Neural-network predictions for real and hypothetical materials (not simulated directly):

ML-DFT (r2SCAN) run on hexagonal ReAl2 (P6422) finished: phonon-limited resistivity at 300 K = 50 μΩ cm
ML-DFT (r2SCAN) run on rhombohedral YTlGe2Pd10 (R3) finished: phonon-limited resistivity at 300 K = 23.3 μΩ cm
ML-DFT (PBEsol) run on orthorhombic Sr6PdPt (Amm2) finished: phonon-limited resistivity at 300 K = 33.4 μΩ cm
ML-DFT (r2SCAN) run on tetragonal MgAlCr3Pd12 (P4/mmm) finished: phonon-limited resistivity at 300 K = 43.7 μΩ cm
ML-DFT (r2SCAN) run on cubic NaNiPd2O4 (Pm-3n) finished: phonon-limited resistivity at 300 K = 21.0 μΩ cm
ML-DFT (r2SCAN) run on TiAs (P63/mmc) finished: phonon-limited resistivity at 300 K = 37.3 μΩ cm
ML-DFT (r2SCAN) run on Hf2MoC2 (P-42m) finished: phonon-limited resistivity at 300 K = 29.8 μΩ cm
ML-DFT (r2SCAN) run on La4SiPSe2 (P2/m) finished: phonon-limited resistivity at 300 K = 27.2 μΩ cm
ML-DFT (PBEsol) run on MgAl5 (P1) finished: phonon-limited resistivity at 300 K = 4.47 μΩ cm
ML-PBEsol + SOC run on Pt3Ga (C2/m) finished: phonon-limited resistivity at 300 K = 37.9 μΩ cm
ML-DFT (r2SCAN) run on tetragonal Ti8OC4 (I4/m) finished: phonon-limited resistivity at 300 K = 44.2 μΩ cm
ML-DFT (r2SCAN) run on Ni3PTe2 (P63/mmc) finished: phonon-limited resistivity at 300 K = 28.9 μΩ cm
ML-DFT (PBEsol) run on orthorhombic Ba5Sr3Y21Pt14 (Amm2) finished: phonon-limited resistivity at 300 K = 121 μΩ cm
ML-DFT (PBEsol) run on tetragonal EuCuAl3 (I4mm) finished: phonon-limited resistivity at 300 K = 14.6 μΩ cm
ML-DFT (r2SCAN) run on cubic Ru3SnC (Pm-3m) finished: phonon-limited resistivity at 300 K = 23.4 μΩ cm
ML-DFT (r2SCAN) run on rhombohedral Ni3Ga2Se2 (R-3m) finished: phonon-limited resistivity at 300 K = 39.7 μΩ cm